| Compound | Space group | System | Functional | Remark | Result |
|---|---|---|---|---|---|
| InAlN (In fraction 0.3125)/AlGaN (Al fraction 0.5) on a (0001) AlN substrate | - | - | ML-HSE06+SOC | this method failed a lab check | conduction-band edge of Al$_{0.5}$Ga$_{0.5}$N above that of In$_{0.3125}$Al$_{0.6875}$N 0.95 eV |
| As$_{3}$Ga$_{5}$Se$_{3}$ | No. 8 | (001)-oriented surface | ML-r²SCAN | - | surface formation energy 0.62 J/m^2 |
| In0.25Ga0.75As/GaAs0.25P0.75 on Al0.6875Ga0.3125P(001) | - | - | ML-HSE06+SOC | this method failed a lab check | valence-band edge of In$_{0.25}$Ga$_{0.75}$As above that of GaAs$_{0.25}$P$_{0.75}$ 0.63 eV |
| I$_{2}$VY$_{2}$ | No. 166 | (0001)-oriented surface | ML-RPBE | - | adsorption energy of atomic nitrogen at the GGA-RPBE level -0.12 eV |
| As$_{2}$MnZr$_{6}$ | No. 189 | - | ML-r²SCAN | - | shear modulus 63 GPa |
| trigonal MgO$_{2}$H$_{2}$ (0001) on hexagonal BeO (11-20) | - | - | ML-r2SCAN+rVV10 with HSE06 band edges | - | valence-band edge of MgO$_{2}$H$_{2}$ above that of BeO 1.76 eV |
| interface between crystalline TaWC$_{2}$ and ZrO$_{2}$ | - | - | ML-r²SCAN | a learned potential made the glass; this method failed a lab check | effective work function (EWF) 4.01 eV |
| OSc$_{2}$Y | No. 194 | (10-10)-oriented surface | ML-r²SCAN | - | WF 3.30 eV |
| C17H9ClO3 | P-1 | - | ML-r²SCAN | - | ion-clamped dielectric constant 3.34 |
| ZrSn4O10 | P-1 | (100) surface | ML-r²SCAN | - | ionization energy 7.75 eV |
| C2Ir | Cmcm | (131) surface | ML-RPBE | - | adsorption energy of atomic hydrogen at the GGA-RPBE level -0.53 eV |
| cesium selenide | No. 225 | (110)-oriented surface | ML-r2SCAN+rVV10 | - | surface formation energy 0.25 J/m^2 |